# Machine-learning estimates for possibly hypothetical materials (not calculations)

* Rb₆O₂Se (space group P31m, #157): ML-DFT (r2SCAN) (remark: without LO-TO splitting) ω_max(Γ) 306 1/cm
* Ta₆Si₆Te₂Se₃ (space group Pnnm, #58): ML-DFT (r2SCAN) (remark: without LO-TO splitting) ω_max(Γ) 438 1/cm